crystal	symmetry	theory	rigidity modulus [GPa]
Cs2SiSe3	C2/m, monoclinic	ML-DFT (r2SCAN)	5.5
La18Al6GaIr2	Amm2, orthorhombic	ML-DFT (r2SCAN)	17.9
Y3P2	P4/mbm, tetragonal	ML-DFT (LDA)	55
VMnCoCu	P2_1, monoclinic	ML-DFT (r2SCAN)	78
Na2Sn2Ge2O7	P-3	ML-DFT (r2SCAN)	27.8
Fe2Si2NiSn	P-4m2, tetragonal	ML-DFT (r2SCAN)	70
Ca3Zn6Fe2SnAu12	P4mm, tetragonal	ML-DFT (r2SCAN)	21.7
Ta3NbZn4Rh6W4	C2/m, monoclinic	ML-DFT (r2SCAN)	94
SnPb3Cl8	I-43m, cubic	ML-r2SCAN+D4	8.5
BaLaSb	I4/mmm	ML-DFT (r2SCAN)	19.0
YCoTe	F-43m, cubic	ML-DFT (r2SCAN)	58
SmNbMoN11	Pnma, orthorhombic	ML-DFT (r2SCAN)	23.6
InAs4Sb	C2	ML-DFT (r2SCAN)	17.0
PdPtAl2	P2_1, monoclinic	ML-DFT (r2SCAN)	79
Mn12V6Ge3Sb2P	Cmcm, orthorhombic	ML-DFT (r2SCAN)	62
Y2Cu2Zr3	C2/m, monoclinic	ML-DFT (r2SCAN)	31.1
Mg3In6Ag10Ir2	I4/mmm, tetragonal	ML-DFT (r2SCAN)	27.5
TiRhCuIn	F-43m, cubic	ML-DFT (r2SCAN)	38.7
CaHgTi2O6	Pmmm, orthorhombic	ML-DFT (r2SCAN)	92
TiSeO3	R3m	ML-r2SCAN+rVV10	33.3
Tl4TeF10	I4/m	ML-DFT (r2SCAN)	14.3
Y5Pb3	P6_3/mcm, hexagonal	ML-DFT (r2SCAN)	43.6
Y3CdTc3Te8	Pcca, orthorhombic	ML-DFT (r2SCAN)	33.1
PbSiS4	I-4, tetragonal	ML-DFT (r2SCAN)	10.9